monoclinic Al2O3 (100)/Nb3Sn (110) interface; ML-r2SCAN+rVV10 (remark: this method failed a lab check); separation work: 1.51 J/m²
Ba3SnO (110)/Ca2SnO4 (101) interface; ML-r2SCAN+rVV10 (remark: this method failed a lab check); separation work: 1.11 J/m²
Im-3m K(110) on Fd-3m YNi2(100); ML-r2SCAN+rVV10 (remark: this method failed a lab check); separation work: 0.93 J/m²
RbH (100)/Si (110) interface; ML-r2SCAN+rVV10 (remark: this method failed a lab check); separation work: 0.38 J/m²
F-43m HoAuSn(110) on C2/m Lu2Si2O7(010), fit 2; ML-r2SCAN+rVV10 (remark: this method failed a lab check); separation work: 1.49 J/m²
Pnma LaYO3(100) on P21 Te2O5(001); ML-r2SCAN+rVV10 (remark: this method failed a lab check); separation work: 1.55 J/m²
RuSb2 (010)/SrO (100) interface; ML-r2SCAN+rVV10 (remark: this method failed a lab check); separation work: 0.40 J/m²
P6/mmm MgB2(10-11) on R-3m CuRhO2(01-12); ML-r2SCAN+rVV10 (remark: this method failed a lab check); separation work: 2.72 J/m²